Estimated by a model fitted to DFT

Compound  Theory  Remark  Work of separation [J/m²]
TaB<sub>2</sub>(10-12) on Ti<sub>5</sub>Si<sub>4</sub>(001)  ML-predicted r²SCAN+rVV10  -  4
GaAs(110) on NaCl(110)  ML-predicted r²SCAN+rVV10  -  0.6
HfSi(001) on Na(110)  ML-predicted r²SCAN+rVV10  -  1.1
Cmcm CaAg(001) on Fm-3m Yb(110)  ML-predicted r²SCAN+rVV10  -  1.4
Mo<sub>3</sub>Ge(111) on SrIn<sub>2</sub>P<sub>2</sub>(0001)  ML-predicted r²SCAN+rVV10  this method failed a lab check: work of separation  3.2
Cmcm TiSi2(021) on Fm-3m CaO(100)  ML-predicted r²SCAN+rVV10  this method failed a lab check: work of separation  1
α-W(100) on PdGe(111)  ML-predicted r²SCAN+rVV10  -  4.2
Fm-3m Co(110) on Fm-3m Ca(100)  ML-predicted r²SCAN+rVV10  -  2.6
V<sub>3</sub>Si(100) on Nb<sub>4</sub>AlC<sub>3</sub>(0001)  ML-predicted r²SCAN+rVV10  -  4.4
P63/mmc Ti2AlN(0001) on Pca21 ZrO2(210)  ML-predicted r²SCAN+rVV10  this method failed a lab check: work of separation  2.4
NbGa<sub>3</sub>(001) on AuSn(0001)  ML-predicted r²SCAN+rVV10  -  2.2
Li<sub>2</sub>PdO<sub>2</sub>(011) on rhombohedral CuAlO<sub>2</sub>(11-20)  ML-predicted r²SCAN+rVV10  -  1.7